At the ML-DFT-r2SCAN level, AlBe<sub>2</sub>LiS<sub>4</sub> [#5] shows an electron m* (∥ c) of 0.49 m0.